1. ScB2 in contact with β-Ga2O3(100): ML-r²SCAN with HSE06 band edges (remark: this method failed a lab check) p-SBH 4.10 eV
2. BaSi6 in contact with Si(110), with segregated Al: ML-r²SCAN with HSE06 band edges (remark: this method failed a lab check) p-SBH 0.48 eV
3. ZrGa in contact with α-Ga2O3(0001): ML-r²SCAN with HSE06 band edges (remark: this method failed a lab check) p-SBH 4.57 eV
4. ScZn on GaP(001): ML-r²SCAN with HSE06 band edges (remark: this method failed a lab check) p-SBH 1.38 eV
5. Ni3B in contact with ZnSe(001): ML-r²SCAN with HSE06 band edges (remark: this method failed a lab check) p-SBH 1.10 eV
6. YIr2 in contact with Si(110): ML-r²SCAN with HSE06 band edges (remark: this method failed a lab check) p-SBH 0.54 eV
7. CoAl in contact with GaN(0001): ML-r²SCAN with HSE06 band edges (remark: this method failed a lab check) p-SBH 2.33 eV
8. Mg5Ga2 on N-terminated diamond(110): ML-r²SCAN with HSE06 band edges (remark: this method failed a lab check) p-SBH 3.04 eV
9. ScGa on AlN(0001): ML-r²SCAN with HSE06 band edges (remark: this method failed a lab check) p-SBH 3.03 eV
10. Zr2Si in contact with ZnO(000-1): ML-r²SCAN with HSE06 band edges (remark: this method failed a lab check) p-SBH 2.44 eV
11. VNi3 on InP(110): ML-r²SCAN with HSE06 band edges (remark: this method failed a lab check) p-SBH 1.04 eV
12. HfSi2 in contact with 3C-SiC(001): ML-r²SCAN with HSE06 band edges (remark: this method failed a lab check) p-SBH 1.82 eV